Values estimated by a neural network for materials that may not exist

crystal & symmetry & method & predicted band gap [eV] \\
\hline
monoclinic Ti3Nb3W2O16 (titanium niobium tungsten oxide) & C2/m & ML-r2SCAN & 0.0 \\